# Surrogate-model predictions for real and hypothetical materials

Q: What does ML-r2SCAN+U give for NaPaO3 in C2/c?
A: The ΔEf is -3.33 eV/atom.

Q: What does ML-r2SCAN give for SrHf3Al9Si in P-3m1?
A: The ΔEf is -0.38 eV/atom.

Q: What does ML-r2SCAN give for In4Pd2Mg in P4/mmm, no. 123?
A: The ΔEf is -0.43 eV/atom.

Task: estimate the ML-r2SCAN result for Pd8NiMo2 in C2/m, no. 12.
Answer: ΔEf -0.03 eV/atom

Q: What does ML-r2SCAN+rVV10 give for CaSrBr4 in P2/m?
A: The ΔEf is -2.34 eV/atom.

Q: What does ML-r2SCAN give for Pt3AgNbTi6 in Cmmm, no. 65?
A: The ΔEf is -0.58 eV/atom.

Task: estimate the ML-r2SCAN+rVV10 result for CrPuSb in Pnma, no. 62.
Answer: ΔEf -0.57 eV/atom

Task: estimate the ML-r2SCAN result for NiCaAs2 in P-3, no. 147.
Answer: ΔEf -0.77 eV/atom

Task: estimate the ML-r2SCAN result for RhZr4N2 in Cmcm, no. 63.
Answer: ΔEf -1.41 eV/atom

Q: What does ML-r2SCAN+rVV10 give for In3La2CaTe6 in C2/m, no. 12?
A: The ΔEf is -1.17 eV/atom.

Task: estimate the ML-r2SCAN result for Ti3ON in Imm2.
Answer: ΔEf -1.95 eV/atom

Task: estimate the ML-r2SCAN result for Cu3RbS2 in P-3m1, no. 164.
Answer: ΔEf -0.59 eV/atom